# Learned estimates of DFT results for real and hypothetical materials (not simulated directly)

With ML-r2SCAN+rVV10, we obtain for monoclinic Te2O5 (001)/hexagonal AlN (11-20) (remark: this method failed a lab check) a work of separation of 2.0 J/m².
With ML-r2SCAN+rVV10, we obtain for orthorhombic Cu3Al (001)/orthorhombic Cd2GeAs4 (100) (remark: this method failed a lab check) a work of separation of 1.4 J/m².
Calculations on orthorhombic Hf3AlN (001)/hexagonal NbAu2 (10-10) with ML-r2SCAN+rVV10 (remark: this method failed a lab check) yield a work of separation of 4.2 J/m².
With ML-r2SCAN+rVV10, we obtain for hexagonal MnAs (10-10)/cubic NdSb (100) (remark: this method failed a lab check) a work of separation of 0.9 J/m².
Calculations on P-3m1 ZrS2(0001) on F-43m AgI(110) with ML-r2SCAN+rVV10 (remark: this method failed a lab check) yield a work of separation of 0.1 J/m².
Calculations on cubic NdHg (111)/cubic LaSb (100) with ML-r2SCAN+rVV10 (remark: this method failed a lab check) yield a work of separation of 1.3 J/m².
Calculations on cubic CuBr (110)/monoclinic SrGa4O7 (001) with ML-r2SCAN+rVV10 (remark: this method failed a lab check) yield a work of separation of 0.8 J/m².
Calculations on R-3m LiCoO2(10-14) on Fm-3m Al(111), fit 2 with ML-r2SCAN+rVV10 (remark: this method failed a lab check) yield a work of separation of 2.4 J/m².
With ML-r2SCAN+rVV10, we obtain for orthorhombic Ru2Si (100)/rhombohedral Bi2GeTe4 (0001) (remark: this method failed a lab check) a work of separation of 2.3 J/m².
Calculations on TiO2 (100) [P4_2/mnm]/rhombohedral RbHoO2 (0001) with ML-r2SCAN+rVV10 (remark: this method failed a lab check) yield a work of separation of 0.5 J/m².
With ML-r2SCAN+rVV10, we obtain for tetragonal Nb3B2 (100)/HfO2 (110) [Pca2_1] (remark: this method failed a lab check) a work of separation of 2.6 J/m².
Calculations on tetragonal InGaSb2 (112) [zincblende (110)]/rhombohedral La2GeI2 (0001) with ML-r2SCAN+rVV10 (remark: this method failed a lab check) yield a work of separation of 0.2 J/m².
With ML-r2SCAN+rVV10, we obtain for tetragonal AgIn5Se8 (001)/tetragonal Ba2ZrS4 (001) (remark: this method failed a lab check) a work of separation of 0.5 J/m².
Calculations on monoclinic Hf2Te (001)/cubic Si (100) with ML-r2SCAN+rVV10 (remark: this method failed a lab check) yield a work of separation of 1.5 J/m².
With ML-r2SCAN+rVV10, we obtain for orthorhombic ScAlO3 (001)/tetragonal TmOI (001) (remark: this method failed a lab check) a work of separation of 0.3 J/m².
With ML-r2SCAN+rVV10, we obtain for cubic Ni (100)/cubic HfPdSn (110) (remark: this method failed a lab check) a work of separation of 4.0 J/m².